Machine-learning estimates, not calculations

[estimated DFT-HSE06] monoclinic ZrO2 (P21/c), Ge on Zr's site next to Si on O's site: association energy for neutral pair from neutral constituents (positive if bound) = 2.3 eV
[ML-estimated DFT-HSE06] sapphire (Al2O3), carbon atom occupying an oxygen lattice site adjacent to a lithium atom occupying an aluminum lattice site: association energy for neutral pair from neutral constituents (positive if bound) = 5.65 eV
[ML-DFT-HSE06] monoclinic HfO2, diffusion of interstitial palladium, singly positive: migration barrier = 2.93 eV
[ML-predicted DFT-HSE06] wurtzite GaN, cadmium atom occupying a gallium lattice site adjacent to a strontium atom occupying a gallium lattice site (remark: shallow levels aren't counted): (−1/−2) charge transition level above the VBM = 1.39 eV
[ML-predicted DFT-HSE06] 4H-SiC, calcium atom occupying a silicon lattice site adjacent to a magnesium atom occupying a carbon lattice site: association energy for Ca_Si[−2] + Mg_C[0] -> (Ca_Si-Mg_C)[−2] (positive if bound) = 1.68 eV
[ML-estimated DFT-r2SCAN] Si (Fd-3m), Fe migration by the vacancy mechanism, diamond-cubic, on Si's site, paired with a vacancy of Si, charge +3: migration barrier = 1.71 eV